ML estimates for materials that may not exist (not first-principles results):

Q: What does an ML model of the study of adsorption in HSE06 (starting from r²SCAN's structures) give for the (110) surface of Al2GeSe (I-42d)?
A: The HSE06 adsorption energy of H is -0.06 eV.

Q: What does an ML model of the study of adsorption in HSE06 (starting from r²SCAN's structures) give for the (20-21) surface plane of hexagonal NbTaLi₂S₄ (P-6m2, no. 187)?
A: The HSE06 adsorption energy of S is -1.88 eV.

Q: What does ML-r²SCAN+rVV10 give for rhombohedral ScKSe₂ (R-3m, no. 166)?
A: The estimated bandgap is 1.72 eV.

Task: estimate the ML-HSE06+SOC result for an Al₀.₁₂₅Ga₀.₈₇₅As/In₀.₃₁₂₅Al₀.₆₈₇₅As heterostructure, (110) orientation, at the in-plane lattice constant of In₀.₄₈₆Ga₀.₅₁₄As (remark: this method failed a lab check).
Answer: valence band offset (Al₀.₁₂₅Ga₀.₈₇₅As relative to In₀.₃₁₂₅Al₀.₆₈₇₅As) 0.36 eV

Task: estimate the ML-DFT-HSE06 result for glassy As₂₉S₁₅Se₅₆ (remark: a learned potential made the glass).
Answer: estimated Eg (without band tails) 2.25 eV

Task: estimate the ML-r²SCAN+rVV10 result for glassy Sc₀.₄₃Ta₀.₂₉Ti₀.₂₈O₁.₉₃ (remark: a learned potential made the glass).
Answer: Young's modulus 119 GPa

Task: estimate the ML-BEEF-vdW, on RPBE's structures result for the (51-1) surface plane of monoclinic Eu₃CeB₄ (C2/m, no. 12).
Answer: BEEF-vdW hydrogen adsorption energy E_ads -0.68 eV

Task: estimate the ML-DFT-r2SCAN result for OsTi on a-HfSiO₄, with 4.5 O/nm² at the interface (remark: a learned potential made the glass; this method failed a lab check).
Answer: effective metal work function 4.35 eV